tetragonal lanthanum zinc oxide (La4Zn2O) in #139 was studied in ML-r²SCAN+rVV10, where its K_0 equals 58 GPa.

Within ML-DFT-r2SCAN, tetragonal mercury beryllium selenide (HgBeSe2) in #115 is found to have a m_e* of 0.13 mₑ.

Within ML-r²SCAN with HSE06 band edges, the ErGa2/diamond (111) metal-semiconductor junction (remark: this method failed a lab check; 4f levels left out) is found to have a barrier height Φ_Bn of 4.0 eV.

SnSe2 (0001) deposited on Ba5Sb4 (001) was studied in ML-r²SCAN+rVV10 with HSE06 band edges, where its valence band discontinuity ΔE_v (positive if higher in SnSe2) equals -1.1 eV.